compound & space group & case & functional & remark & defect formation energy (DFE) with EF at the center of the band gap, under defect-favoring growth conditions [eV] \\
\hline
As2Te2S & R-3m, no. 166 & Ge incorporated on the As sublattice (Ge_As) & an ML model of the study of a defect (r2SCAN+rVV10, against HSE06's band edges) & further charges may be stable & 0.38 \\
ordered Mg0.75Cd0.25Se & P-43m, no. 215 & F incorporated on the Se sublattice (F_Se) & an ML model of the study of a defect (r2SCAN+rVV10, against HSE06's band edges) & further charges may be stable & 1.32 \\